Zr3Ni2 (I4/m) by ML-DFT-r2SCAN -> plasma energy 2.56 eV
SrSc2Au6 (Immm, No. 71) by ML-DFT-r2SCAN -> plasma energy 3.78 eV
Ga6Al (P4/mmm, No. 123) by ML-DFT-r2SCAN -> plasma energy 9.68 eV
Sr2Al8NiIr (Imm2, No. 44) by ML-DFT-r2SCAN -> plasma energy 4.20 eV
Zr4TaRuRh2 (P4/mmm, No. 123) by ML-DFT-r2SCAN -> plasma energy 4.31 eV
MgCuIn (F-43m) by ML-r2SCAN+rVV10 -> plasma energy 8.00 eV
Sr3Sn2Ge2 (Immm, No. 71) by ML-DFT-r2SCAN -> plasma energy 3.32 eV
SrNi2Cu (C2/m, No. 12) by ML-DFT-r2SCAN -> plasma energy 3.80 eV
ScMg2NiAu2Ga3 (R-3m, No. 166) by ML-DFT-r2SCAN -> plasma energy 5.11 eV
Sc6In2N (P4/mmm, No. 123) by ML-DFT-r2SCAN -> plasma energy 2.27 eV
Ba5ScTc6 (Cmmm) by ML-DFT-r2SCAN -> plasma energy 2.81 eV
BaAg2Ga5 (Immm) by ML-DFT-r2SCAN -> plasma energy 5.02 eV